Surrogate-model predictions

Mg(10-11) grown on InBi(102)
functional: ML-predicted r2SCAN+rVV10
ideal work of separation: 0.88 J/m^2

Cmcm VB(001) on Fd-3m ZnGa2O4(110)
functional: ML-predicted r2SCAN+rVV10
remark: this method failed a lab check: work of separation
ideal work of separation: 2.26 J/m^2

V2AlC(0001) grown on Mn5Ge3(10-10)
functional: ML-predicted r2SCAN+rVV10
ideal work of separation: 4.07 J/m^2

bcc W(110) grown on La2BiO2(103)
functional: ML-predicted r2SCAN+rVV10
ideal work of separation: 1.95 J/m^2

Nb5N6(10-12) grown on ZrGe(010)
functional: ML-predicted r2SCAN+rVV10
ideal work of separation: 2.9 J/m^2

Nb(100) grown on VB(010)
functional: ML-predicted r2SCAN+rVV10
ideal work of separation: 5.02 J/m^2

CaS(100) grown on SiS2(010)
functional: ML-predicted r2SCAN+rVV10
ideal work of separation: 0.33 J/m^2

Ti2N(110) grown on Au(100)
functional: ML-predicted r2SCAN+rVV10
ideal work of separation: 4.42 J/m^2

R-3c LaCuO3(11-20) on Cmce BaSiN2(010)
functional: ML-predicted r2SCAN+rVV10
remark: this method failed a lab check: work of separation
ideal work of separation: 1.26 J/m^2

Na(110) grown on BaMg2Bi2(0001)
functional: ML-predicted r2SCAN+rVV10
remark: this method failed a lab check: work of separation
ideal work of separation: 0.5 J/m^2

P21/c MoO2(100) on Pm-3m NbIr3(111)
functional: ML-predicted r2SCAN+rVV10
ideal work of separation: 2.7 J/m^2

Nb-terminated 211 MAX-structured Nb2AlC(0001)/Pb(111) interface
functional: ML-predicted r2SCAN+rVV10
remark: this method has passed no lab check, and failed one on pairs that react
ideal work of separation: 2.7 J/m^2

MoSi2(110) grown on Hf5Te4(110)
functional: ML-predicted r2SCAN+rVV10
ideal work of separation: 1.73 J/m^2

hexagonal MoS2(0001) grown on MgAl2C2(0001)
functional: ML-predicted r2SCAN+rVV10
ideal work of separation: 0.55 J/m^2

Cmme Pb2OClF(010) on R-3m LiCoO2(10-14)
functional: ML-predicted r2SCAN+rVV10
ideal work of separation: 0.53 J/m^2

Im-3m Ta(110) on Pnma TiSi(001)
functional: ML-predicted r2SCAN+rVV10
ideal work of separation: 3.96 J/m^2

P63/mmc Ru(0001) on R-3m NaErS2(0001)
functional: ML-predicted r2SCAN+rVV10
remark: this method failed a lab check: work of separation
ideal work of separation: 0.52 J/m^2

ThP(100) grown on InN(11-20)
functional: ML-predicted r2SCAN+rVV10
remark: this method failed a lab check: work of separation
ideal work of separation: 2.68 J/m^2

NiAs(10-10) grown on Ta3Al2C(110)
functional: ML-predicted r2SCAN+rVV10
ideal work of separation: 2.91 J/m^2

RbNdS2(10-14) grown on Cu3VS4(110)
functional: ML-predicted r2SCAN+rVV10
ideal work of separation: 0.83 J/m^2

NbRh3(110) grown on Ni(100)
functional: ML-predicted r2SCAN+rVV10
ideal work of separation: 4.28 J/m^2

P-421c Pd4Se(110) on P4/nmm ZrSiS(001)
functional: ML-predicted r2SCAN+rVV10
ideal work of separation: 1.66 J/m^2

In(110) grown on CsAu(110)
functional: ML-predicted r2SCAN+rVV10
remark: this method failed a lab check: work of separation
ideal work of separation: 0.77 J/m^2

Co2B(211) grown on DyH2(111)
functional: ML-predicted r2SCAN+rVV10
ideal work of separation: 2.65 J/m^2

Cmce KO(010) on F-43m GaP(110)
functional: ML-predicted r2SCAN+rVV10
ideal work of separation: 0.46 J/m^2

GeS(100) grown on CdAs2O6(10-11)
functional: ML-predicted r2SCAN+rVV10
ideal work of separation: 0.37 J/m^2

PdCu3(100) grown on CdO(100)
functional: ML-predicted r2SCAN+rVV10
remark: this method failed a lab check: work of separation
ideal work of separation: 1.56 J/m^2

TiSi2(010) [Fddd] grown on Mo5Si3(110)
functional: ML-predicted r2SCAN+rVV10
ideal work of separation: 3.92 J/m^2

BaNbO3(100) grown on Sr2Ru3O10(10-1)
functional: ML-predicted r2SCAN+rVV10
ideal work of separation: 3.87 J/m^2

I4/mmm TaNi2(110) on P4/mmm MnAl(001)
functional: ML-predicted r2SCAN+rVV10
ideal work of separation: 4.2 J/m^2

Zr2Si(101) grown on PtSe2(0001)
functional: ML-predicted r2SCAN+rVV10
ideal work of separation: 1.93 J/m^2

TaO2(110) grown on ZnCl2(100)
functional: ML-predicted r2SCAN+rVV10
remark: this method failed a lab check: work of separation
ideal work of separation: 1.06 J/m^2